# Neural-network predictions for known or invented materials (not first-principles results)

* NiWF$_{6}$ (nickel tungsten fluoride) (space group #148): ML-r²SCAN+U and HSE06 static dielectric constant ε$_{0}$ 5.15
* C$_{4}$H$_{6}$AlCrF$_{5}$N$_{2}$ (space group #15): ML-r²SCAN+rVV10 and HSE06 static dielectric constant ε$_{0}$ 4.41